Estimates, from a fitted model

Each compound, then its ML-estimated band gap [eV]
Na0.9Cs0.1YbSe2 = 1.9
HgAgAsO3 = 2.4
Cu1.88Ag0.15Zn1.04Ge0.66Si0.31Se4 = 1.5
Mg0.91Zn0.09Te = 3.3
Rb2Hg2PtBr8 = 2.4
Ga0.9In0.1P = 2.2
Mn0.2TePb0.8 = 0.46
CsYCdS3 = 3.2
Ag3Bi3WSe3O6 = 1.2
K2Cd3Ge2Se8 = 2.2
CuTe2B = 2.1
Cs2AgBiI1.6F0.4Br4 = 2.2
Te2CsBO6 = 4.0
tin sesquioxide = 2.5
CsInSn2Te6 = 1.1
NaIn2AgTe4 = 1.1
Cs2Nb0.9Ta0.1CuSe4 = 2.1
Rb2Se0.96Mo0.04O4 = 4.8
Na0.05AlAg0.95Te2 = 2.3
Sr6Bi6Se17 = 0.74
K1.84Mo0.16PdC2 = 2.4
K3TaO4 = 4.7
Eu1.88MnCo0.12Ge2S6O (P-42_1m, no. 113) = 2.3
RbSbS0.2Se1.8 (P-1) = 1.6